Estimates for ideal, clean interfaces

Crystal, Functional, Remark, Separation work [J m⁻²]
R-3 BiI3(01-12) on Fddd RuGa2(010), ML-r2SCAN+rVV10, -, 1.02
Nb₃Se₄ (101̄0)/LaSn₃ (100), ML-r2SCAN+rVV10, -, 1.42
ZnAs (100)/ZnSiN₂ (010), ML-r2SCAN+rVV10, -, 1.3
NaCl (110)/PrScO₃ (100), ML-r2SCAN+rVV10, -, 0.92
Zr (0001)/SrH₂ (011), ML-r2SCAN+rVV10, this method failed a lab check: work of separation, 1.81
Ag (110)/ZrPtGe (101), ML-r2SCAN+rVV10, -, 2.12
Th (111)/Li₂Se (111), ML-r2SCAN+rVV10, this method failed a lab check: work of separation, 0.55
PtGeSe (100)/InP (100), ML-r2SCAN+rVV10, -, 1.78
Pt (110)/PdGa (100), ML-r2SCAN+rVV10, -, 3.74
I4/mmm VNi3(001) on C2/m TaAs2(20-1), ML-r2SCAN+rVV10, -, 3.54
Immm Sr2PdO3(101) on R-3m Al4C3(0001), ML-r2SCAN+rVV10, -, 0.92
hexagonal NbN (101̄0)/CrSb (101̄0), ML-r2SCAN+rVV10, -, 1.56
Pm-3m Ni3Si(110) on P21/m TaS3(10-2), ML-r2SCAN+rVV10, -, 2.21
B₁₃C₂ (0001)/Ca₃Ti₂O₇ (110), ML-r2SCAN+rVV10, this method failed a lab check: work of separation, 2.25
P63/mmc Tc(0001) on Fm-3m HfB12(110), ML-r2SCAN+rVV10, -, 5.64
SrN₆ (001)/Cs₂O (0001), ML-r2SCAN+rVV10, -, 0.31